Machine-learning estimates, not calculations

V3B2(100)/GaAs(110) / estimated r2SCAN+rVV10 (remark: this method failed a lab check: work of separation) / work of separation: 2.94 J/m²
HfS3(001)/WO3(001) / estimated r2SCAN+rVV10 / work of separation: 0.2 J/m²
Pnma ScAlO3(100) on Fm-3m Ar(100) / estimated r2SCAN+rVV10 / work of separation: 0.2 J/m²
NdZn(111)/BaAu2P4(001) / estimated r2SCAN+rVV10 (remark: this method failed a lab check: work of separation) / work of separation: 2.24 J/m²
Pnma Ni2Si(001) on R-3m MgCN2(11-20) / estimated r2SCAN+rVV10 (remark: this method failed a lab check: work of separation) / work of separation: 0.99 J/m²
trigonal La2O3(01-11)/HgF2(111) / estimated r2SCAN+rVV10 / work of separation: 2.07 J/m²
fcc Co(100)/RbHgF3(100) / estimated r2SCAN+rVV10 (remark: this method failed a lab check: work of separation) / work of separation: 2.11 J/m²
Sc5Ge3(0001)/NbAs(103) / estimated r2SCAN+rVV10 / work of separation: 2.26 J/m²
C2/m Pt3Si(10-1) on Fm-3m ScAs(100) / estimated r2SCAN+rVV10 / work of separation: 1.9 J/m²
R-3m PtCoO2(0001) on Pm-3m ScAl3(111) / estimated r2SCAN+rVV10 / work of separation: 6.82 J/m²
P63/mmc Ru2B3(10-11) on Pnma Nb2C(100) / estimated r2SCAN+rVV10 / work of separation: 4.07 J/m²
SrTl(111)/Ta5Ge3(110) / estimated r2SCAN+rVV10 / work of separation: 2.1 J/m²
Im-3m Ta(100) on P42/mcm AgTaF6(001) / estimated r2SCAN+rVV10 (remark: this method failed a lab check: work of separation) / work of separation: 1.74 J/m²
TiAl-terminated Ti3AlN(111)–Sr(001) interface / estimated r2SCAN+rVV10 (remark: this method has passed no lab check, and failed one on pairs that react) / work of separation: 1.63 J/m²
tetragonal BaTiO3(110)/InGaP2(001) [zincblende (100)] / estimated r2SCAN+rVV10 / work of separation: 1.05 J/m²
ScPt(110)/ZnTe(110) / estimated r2SCAN+rVV10 (remark: this method failed a lab check: work of separation) / work of separation: 1.14 J/m²
Pnma Cr3C(011) on Fm-3m HfB12(100) / estimated r2SCAN+rVV10 / work of separation: 5.16 J/m²
Cu(100)/Ni2Si(100) / estimated r2SCAN+rVV10 / work of separation: 3.67 J/m²
Li2ZrF6(10-11)/MgTi2O5(001) / estimated r2SCAN+rVV10 / work of separation: 0.75 J/m²
MgI2(0001)/CaIn2P2(0001) / estimated r2SCAN+rVV10 / work of separation: 0.4 J/m²
Ce(001) on N-ended Ti3AlN(001) (antiperovskite structure) / estimated r2SCAN+rVV10 (remark: this method has passed no lab check, and failed one on pairs that react) / work of separation: 2.32 J/m²
FePd(101)/Bi(0001) / estimated r2SCAN+rVV10 / work of separation: 1.32 J/m²
Ta2C(01-11)/YH2(111) / estimated r2SCAN+rVV10 / work of separation: 2.13 J/m²
hexagonal NbN(10-10)/In(101) / estimated r2SCAN+rVV10 / work of separation: 1.09 J/m²
ZrH2(112)/tetragonal MoO2(001) / estimated r2SCAN+rVV10 / work of separation: 3.01 J/m²
TiSi2(021) (Cmcm)/CuBSe2(101) / estimated r2SCAN+rVV10 (remark: this method failed a lab check: work of separation) / work of separation: 1.61 J/m²
P63/mmc NiSb(0001) on Im-3m Na(111) / estimated r2SCAN+rVV10 / work of separation: 1.48 J/m²
LaScO3(001)/GaAs(110) / estimated r2SCAN+rVV10 / work of separation: 1.32 J/m²
WSi2(101)–Sb(0001) interface / estimated r2SCAN+rVV10 (remark: this method has passed no lab check, and failed one on pairs that react) / work of separation: 1.19 J/m²
YOF(0001)/MnPS3(001) / estimated r2SCAN+rVV10 / work of separation: 0.28 J/m²
Pnma Cs2S(101) on P-3m1 Nd2O2Se(0001) / estimated r2SCAN+rVV10 / work of separation: 0.36 J/m²
Zr-terminated ZrB2(0001)–Bi(0001) interface / estimated r2SCAN+rVV10 (remark: this method has passed no lab check, and failed one on pairs that react) / work of separation: 1.74 J/m²